ML-r²SCAN predicts that Zn6Fe (221) [#225] has a surface formation energy of 1.18 J m⁻². ML-r²SCAN with hybrid band edges predicts that a-Mg0.8Ga0.2Se1.1 on top of Si (remark: a learned potential made the glass; this method failed a lab check) has a conduction band offset (CBO, the insulator relative to the semiconductor) of 1.05 eV. ML-r²SCAN+rVV10 predicts that β-ZrBaF6 has a K0 of 74 GPa. ML-r²SCAN predicts that the neutral Sc vacancy in NiSc4Si8 [#25] (Sc-rich chemical potentials) has a formation energy E_f of 3.78 eV. ML-r²SCAN with HSE06 band edges gives interstitial H in Mg5SiSb2 [#65] (at the allowed chemical potentials that minimize its formation energy) (remark: further charges may be stable) a formation energy (EF = Eg/2) of 1.29 eV. ML-r²SCAN+rVV10 predicts that amorphous Ge24Te65Se11 (remark: a learned potential made the glass) has a mass density of 5.26 g/cm3. ML-r²SCAN predicts that FCN2 [#2] has an E_f of -0.28 eV atom⁻¹. ML-r²SCAN predicts that the (10-14) surface of Sc3TiRe5 [R-3m] has a surface formation energy of 2.75 J m⁻².